Approximate values: calculated results with some random noise added.

Within approximate r2SCAN, the relative energy (Ga site in bulk-like In₀.₅Ga₀.₅As vs. main interface site) for a substitutional B impurity (Ga or In site) at the In₀.₅Ga₀.₅As/InP(001) interface (1.43×10¹⁴/cm²) comes to 0.17 eV.
System: indium arsenide/In₀.₀₆₂₅Ga₀.₉₃₇₅Sb (substrate: InAs(001)); functional: approximate HSE06 + SOC; valence band lineup (InAs measured from In₀.₀₆₂₅Ga₀.₉₃₇₅Sb): about -0.68 eV.
Next is H interstitial migration in cuprite red copper oxide (singly positive), where approximate HSE06 puts the barrier to long-range migration in three dimensions at 0.24 eV.
The approximate HSE06 data give the segregation energy relative to bulk silicon for substitutional Al on Ge or Si sites at the Si₀.₅Ge₀.₅/Si(001) interface (1.69×10¹⁴/cm²) (remark: the alloy is an ordered stand-in) as about -0.25 eV.
If you need the binding energy (positive means attraction) for Al_Zr⁺ + Ta_Zr⁺ → (Al_Zr–Ta_Zr)²⁺ for an Al–Ta defect pair (Al_Zr–Ta_Zr) in monoclinic zirconium(IV) oxide (remark: the host may rearrange around Al_Zr–Ta_Zr(+2); the host may rearrange around Al_Zr(+1)), approximate PBE0 gives -0.22 eV.
Approximate HSE06 + SOC | In₀.₆₂₅Al₀.₃₇₅As/In₀.₃₁₂₅Ga₀.₆₈₇₅As₀.₇₅Sb₀.₂₅ (substrate: InP(001)) | valence band lineup (In₀.₆₂₅Al₀.₃₇₅As measured from In₀.₃₁₂₅Ga₀.₆₈₇₅As₀.₇₅Sb₀.₂₅) | about -0.26 eV
In this work, the (−/2−) CTL above the VBM for an Al–F defect pair (Al_Si–Fᵢ) in quartz (silicon(IV) oxide) (P3₂21, No. 154) (remark: Al_Si–F_i can rearrange into a lower defect) at the approximate HSE06 level is about 3.5 eV.
In the case of a Br–vacancy defect pair (Br_Te–V_Cd) in zinc-blende cadmium(II) telluride (F4̄3m, No. 216), the (+/−) CTL below the CBM from approximate HSE06 is about 1.71 eV.
For Hg₀.₁₂₅Mg₀.₈₇₅Se/CdS₀.₉₃₇₅Se₀.₀₆₂₅ (substrate: InP(001)), the approximate HSE06 + SOC conduction band lineup (CdS₀.₉₃₇₅Se₀.₀₆₂₅ measured from Hg₀.₁₂₅Mg₀.₈₇₅Se) is -0.65 eV.
Next is As interstitial migration in rutile germanium(IV) oxide (net charge +5), where approximate r2SCAN puts the upper bound on the 3D migration barrier at about 1.86 eV.
Q: What is the approximate r2SCAN interfacial segregation energy relative to bulk In₀.₅Al₀.₅P for B in place of Al, Ga or In at the interface of In0.5Al0.5P on In0.5Ga0.5P(001) (0.78×10¹⁴ per cm²)? A: -0.04 eV.
Approximate r2SCAN binding energy (positive means attraction) for Si_Al²⁻ + Ti_Al⁻ → (Si_Al–Ti_Al)³⁻ for a Si–Ti defect pair (Si_Al–Ti_Al) in sapphire (aluminum(III) oxide) (remark: some electrons of Si_Al(-2) may be the host's own): about 0.1 eV.
